Estimated by a model fitted to DFT

[estimated HSE06 hybrid DFT] α-aluminum oxide, Cl replacing O adjacent to Fe replacing Al: binding energy for Fermi energy at the conduction band edge (positive if bound) = 1.24 eV
[surrogate HSE06 hybrid DFT] 4H-SiC (space group P63mc), Cl on Si's site next to interstitial C: binding energy for Cl_Si⁺¹ + C_i⁰ → (Cl_Si–C_i)⁺¹ (positive if bound) = 3.93 eV